Estimated by a model fitted to DFT

Within ML-r2SCAN+rVV10, the Cu3Au(111)/BaO-terminated cubic perovskite-type BaSnO3(001) interface (remark: this method failed a lab check: a work of adhesion's change between two substrates) is found to have an ideal work of separation (W_sep) of 0.87 J m⁻².
tetragonal MoO2(101) grown on NiB(010) was studied in ML-r2SCAN+rVV10, where its separation work equals 1.79 J m⁻².
Within ML-r2SCAN+rVV10, NaTmS2(0001) grown on Au2O3(100) is found to have a separation work of 1.79 J m⁻².
Within ML-r2SCAN+rVV10, P-31c Ti6O(0001) on P63mc PbI2(0001) [4H polytype] (remark: this method failed a lab check: work of separation) is found to have a separation work of 1.47 J m⁻².
Within ML-r2SCAN+rVV10, Ca(001) on N-ended TaN(11−21) (ε-TaN structure) (remark: this method has passed no lab check, and failed one on pairs that react) is found to have an ideal work of separation (W_sep) of 2.41 J m⁻².
V3S(110) grown on CoPt(100) was studied in ML-r2SCAN+rVV10, where its separation work equals 3.88 J m⁻².
KPrO2(0001) grown on Bi2Te3(0001) was studied in ML-r2SCAN+rVV10, where its separation work equals 0.36 J m⁻².
Within ML-r2SCAN+rVV10, P4/nmm SrTiN2(001) on I4/mmm K2UO4(001) is found to have a separation work of 0.55 J m⁻².
Hf2Si(211) grown on HfTe2(0001) was studied in ML-r2SCAN+rVV10, where its separation work equals 1.04 J m⁻².
Within ML-r2SCAN+rVV10, Fm-3m Au(111) on Immm LiC(011) (remark: this method failed a lab check: work of separation) is found to have a separation work of 1.01 J m⁻².
Within ML-r2SCAN+rVV10, CuAu(101) on CaZrO3(001) (orthorhombic perovskite structure) (remark: this method failed a lab check: a work of adhesion's change between two substrates) is found to have an ideal work of separation (W_sep) of 1.02 J m⁻².
Within ML-r2SCAN+rVV10, I4/mcm Hf2Si(101) on Im-3m Ta(110) is found to have a separation work of 3.93 J m⁻².
Sr(001) on CaO(110) (rock salt structure) was studied in ML-r2SCAN+rVV10 (remark: this method failed a lab check: a work of adhesion's change between two substrates), where its ideal work of separation (W_sep) equals 1.1 J m⁻².
LaZn5(10-10) grown on SrHg(100) was studied in ML-r2SCAN+rVV10, where its separation work equals 1.93 J m⁻².
F-43m CdTe(111)B on Pn-3m SiC2N4(111) was studied in ML-r2SCAN+rVV10, where its separation work equals 0.84 J m⁻².
Within ML-r2SCAN+rVV10, Ti3B4(001) grown on PtSi(011) is found to have a separation work of 3.33 J m⁻².
HoTl(100) grown on NiO(100) was studied in ML-r2SCAN+rVV10 (remark: this method failed a lab check: work of separation), where its separation work equals 1.94 J m⁻².
P6/mmm SrPd5(10-10) on R-3m Bi2GeTe4(0001) was studied in ML-r2SCAN+rVV10 (remark: this method failed a lab check: work of separation), where its separation work equals 1.64 J m⁻².
Within ML-r2SCAN+rVV10, Fm-3m LaMg3(111) on P4/nmm CaHCl(001) (remark: this method failed a lab check: work of separation) is found to have a separation work of 0.27 J m⁻².
Pnma ZrGe(110) on P21/c Ca3WO6(010) was studied in ML-r2SCAN+rVV10 (remark: this method failed a lab check: work of separation), where its separation work equals 2.1 J m⁻².
Within ML-r2SCAN+rVV10, V2C(110) grown on NaH(100) (remark: this method failed a lab check: work of separation) is found to have a separation work of 1.13 J m⁻².
Within ML-r2SCAN+rVV10, HgCdO2(100) grown on SrS(100) is found to have a separation work of 0.75 J m⁻².
Within ML-r2SCAN+rVV10, R-3m PtCoO2(0001) on Fm-3m Co2FeAl(110) is found to have a separation work of 5.74 J m⁻².
Ca4Bi2O(001) grown on AlSb(110) was studied in ML-r2SCAN+rVV10, where its separation work equals 0.44 J m⁻².